Calculated results with some random noise added

## monoclinic hafnium dioxide [P21/c], S_O–O_i center
approximate HSE06 results
pairing energy (Fermi energy at the conduction band edge, > 0 is attractive): 0.58 eV